Formula	Symmetry	Functional	Result
monoclinic Sn₂RuSe₆	No. 8	ML-r2SCAN and r2SCAN+rVV10	electronic dielectric constant 11.7
cubic Ba₃PbSe₄	No. 221	ML-DFT (r2SCAN)	high-frequency dielectric constant ε∞ (r2SCAN) 7.13
monoclinic Lu₂RuO₆	No. 15	ML-r2SCAN and HSE06	electronic dielectric constant 5.03
rhombohedral La₃BiO₆	No. 148	ML-DFT (r2SCAN)	electronic dielectric constant 4.51
Bi2CoO5	C2/c	ML-r2SCAN+U and HSE06	electronic dielectric constant 7.38
triclinic CdAs₃O₆	No. 1	ML-r2SCAN+U and HSE06	electronic dielectric constant 3.53
Ca2Ni3O8	P63mc	ML-r2SCAN+U and HSE06	electronic dielectric constant 6.15
rhombohedral MgAl₄P₄Se	No. 160	ML-DFT (r2SCAN)	electronic dielectric constant 6.61